Formula	Space group	System	Method	Remark	(+1/0) defect level above the top of the valence band [eV]
C₆H₅K₂NaO₇	#2	Cl substituting for O (Cl_O)	ML-HSE06	further charges may be stable	3.15
Ag₇PS₆	P2₁3	neodymium dopant on a silver site	ML-DD-RSH-CAM	further charges may be stable; 4f levels left out	1.99
Bi2Te3	P21/c	F on Te's site	ML-r2SCAN+rVV10 with HSE06 band edges	further charges may be stable	0.78
MoMgTeO₆	#18	Al substituting for Mg (Al_Mg)	ML-DD-RSH-CAM	further charges may be stable	4.02
NaCuZrS₃ (sodium copper zirconium sulfide)	Cmcm	dysprosium dopant on a copper site	ML-r2SCAN with HSE06 band edges	further charges may be stable; 4f levels left out	1.44
AsTe₂	#5	As monovacancy (V_As)	ML-DD-RSH-CAM	further charges may be stable	0.24
Cu2HgGeSeS3	Cm	Fe on S's site	ML-HSE06	further charges may be stable	0.56
TaYO₄	#15	Pd substituting for Ta (Pd_Ta)	ML-r2SCAN with HSE06 band edges	further charges may be stable	1.30
WSeS	#187	N substituting for S (N_S)	ML-HSE06	further charges may be stable	0.01
In2Tc2O7	Fd-3m	interstitial O	ML-r2SCAN with HSE06 band edges	further charges may be stable	0.72
Sn₂MgO₅	#63	H interstitial defect (Hᵢ)	ML-r2SCAN with HSE06 band edges	further charges may be stable	3.56
HfS₂	#166	F substituting for S (F_S)	ML-HSE06	further charges may be stable	1.79
C₁₃H₁₄O₅	#4	interstitial H (Hᵢ)	ML-DD-RSH-CAM	further charges may be stable	3.48
CeLaK₂O₄	#10	interstitial O (Oᵢ)	ML-r2SCAN with HSE06 band edges	further charges may be stable	0.54
AlK₃As₂	#15	interstitial K (Kᵢ)	ML-HSE06	further charges may be stable	1.34
Cd₂TiMg₃S₇	#119	Al substituting for Mg (Al_Mg)	ML-HSE06	further charges may be stable	1.98